Machine-learning estimates, not calculations

{"compound": "HfO2", "space_group": "Pca21", "system": "Zr on Hf's site next to interstitial vanadium (V, which isn't a vacancy)", "method": "ML-estimated HSE06", "remark": "shallow levels aren't counted", "transition level above valence band (+1/0) [eV]": 4.18}
{"compound": "rhombohedral perovskite LaAlO3", "system": "nearest-neighbor pair of Re substituting for La and Na replacing a La atom", "method": "estimated HSE06", "remark": "shallow levels aren't counted", "transition level above valence band (-1/-2) [eV]": 3.98}
{"compound": "α-Al2O3", "space_group": "R-3c", "system": "nearest-neighbour pair of one Ga atom in place of a host Al atom and Ag substituting for Al", "method": "ML-HSE06", "remark": "shallow levels aren't counted", "ε(0/-1) − E_V [eV]": 1.31}
{"compound": "fluorite CaF2", "system": "nearest-neighbour configuration of Mn occupying one Ca site and the Mg_Ca substitutional defect", "method": "estimated HSE06", "remark": "shallow levels aren't counted", "+2/+1 charge-state transition energy above the VBM [eV]": 1.69}
{"compound": "zinc-blende BAs", "system": "Br_As-Na_i pair", "method": "surrogate HSE06", "remark": "shallow levels aren't counted", "ε(+2/+1) referenced to the valence band edge [eV]": 0.66}
{"compound": "zinc-blende InP", "space_group": "F-43m", "system": "Ga_In-Mn_i complex", "method": "ML-estimated HSE06", "remark": "shallow levels aren't counted", "+2/+1 level relative to the VBM [eV]": 0.5}
{"compound": "bulk hexagonal BN", "system": "Fe_i-Na_i complex", "method": "ML-predicted HSE06", "remark": "shallow levels aren't counted", "+2/+1 thermodynamic level (from VBM) [eV]": 2.16}